ML-r²SCAN+rVV10 with HSE06 band edges predicts that R-3c IrF3(0001) on P63/m Si3N4(10-10) has a valence band offset ΔE_v (positive if lower in Si3N4) of 0.25 eV. ML-r²SCAN+rVV10 with HSE06 band edges predicts that the K2MgH4(001)/SrTiO3(110) heterojunction has a valence band offset ΔE_v (positive if lower in SrTiO3) of 2.10 eV.